ML-r²SCAN+rVV10 gives BaMg2Sb2(0001) with an AlP(110) overlayer (remark: this method failed a lab check) a work of separation (WoS) of 0.8 J m-2. ML-r²SCAN predicts that Mg4Mo6Se15 [Fmm2] has a K0 of 57 GPa. ML-r²SCAN with HSE06 band edges gives a film of WRh3 on 6H-SiC(000-1) (remark: this method failed a lab check) a Schottky barrier Φn of 1.0 eV. ML-HSE06 with spin–orbit coupling predicts that the InGaSb (In fraction 0.3125)/AlGaSb (Al fraction 0.6875) interface on a (001) GaSb substrate (remark: this method failed a lab check) has an electron barrier from In0.3125Ga0.6875Sb into Al0.6875Ga0.3125Sb of 0.6 eV.